Output of a DFT surrogate for materials that may not exist (not calculations)

formula	space group	functional	reflectivity at 550 nm [%]
Al2Ga2Bi2SbPt	P4/nmm	ML-DFT (r2SCAN)	67.3
NdAl2Ge	Pnma, no. 62	ML-DFT (r2SCAN)	58.1
Ti5Fe4In2	Cmmm, no. 65	ML-DFT (r2SCAN)	52.0
SrScRuSi2	I-4m2, no. 119	ML-DFT (r2SCAN)	47.3